Within ML-r²SCAN, NbY on amorphous Al2O3 (remark: a learned potential made the glass; this method failed a lab check) is found to have an eWF of 3.39 eV.